Approximate values: calculated results with some random noise added.

With exchange and correlation described by approximate DFT-r2SCAN, the free energy of solute segregation to grain boundaries for Si dissolved in Al at 650 K is about -0.18 eV.
Density functional theory with approximate DFT-r2SCAN puts the free energy of solute segregation to grain boundaries for O dissolved in Pd at 750 K at -0.8 eV.
The approximate DFT-r2SCAN result for the free energy of solute segregation to grain boundaries of Nb dissolved in Ta at 900 K is -0.14 eV.
If approximate DFT-r2SCAN is used for Mg dissolved in Co at 400 K, the resulting free energy of solute segregation to grain boundaries is about -0.67 eV.
The approximate DFT-r2SCAN value of the free energy of solute segregation to grain boundaries for Bi dissolved in Ta at 700 K is about -0.56 eV.
For silicon in hexagonal close-packed cobalt at 850 K, the approximate DFT-r2SCAN free energy of solute segregation to grain boundaries is -0.5 eV.
Note that the approximate DFT-r2SCAN free energy of solute segregation to grain boundaries for Y dissolved in Co at 450 K is about -2.55 eV.
The approximate DFT-r2SCAN free energy of solute segregation to grain boundaries for P dissolved in Ni at 450 K is -1.0 eV.
The free energy of solute segregation to grain boundaries for Cd dissolved in W at 550 K, according to approximate DFT-r2SCAN, is -1.33 eV.
Property: free energy of solute segregation to grain boundaries; system: Ge in W at 400 K; approximate DFT-r2SCAN value: -1.27 eV.
In the case of Ir dissolved in Ta at 550 K, the free energy of solute segregation to grain boundaries from approximate DFT-r2SCAN is about -0.31 eV.
In approximate DFT-r2SCAN, the free energy of solute segregation to grain boundaries associated with Pb in Ta at 700 K is about -0.27 eV.
This section concerns Cr dissolved in Ti at 450 K, whose free energy of solute segregation to grain boundaries in approximate DFT-r2SCAN is -0.18 eV.
Here the free energy of solute segregation to grain boundaries for Hg dissolved in Ta at 450 K is given by approximate DFT-r2SCAN as about -0.56 eV.
According to approximate DFT-r2SCAN, the free energy of solute segregation to grain boundaries for Ag dissolved in Au at 600 K equals 0.09 eV.
